ZnHgO2(10-17) surface (#166); ML-DFT (r2SCAN); valence band maximum below the vacuum level 5.59 eV
Bi(0001) bonded to baryte-structured BaSO4(100); ML-r²SCAN+rVV10 (remark: this method failed a lab check); separation work 0.23 J m-2
LiCaCuAl (F-43m), (331) surface; ML-DFT (PBEsol); specific surface energy 0.72 J m-2
Al2VS4 (#12), point defect Vac_Al; ML-hybrid DFT (HSE06) (remark: further charges may be stable); charge-state transition level (0/1-) referenced to the VBM 0.31 eV